Estimated by a model fitted to DFT

According to ML-HSE06, the B_C-Ni_C complex in cubic diamond (C) has a complex binding energy for total charge -2 of -1.33 eV.
At the ML-estimated HSE06 level, Ge on Si's site next to a vacancy of Si in diamond cubic Si [Fd-3m] shows a binding energy of the pair in charge state -2 of 0.39 eV.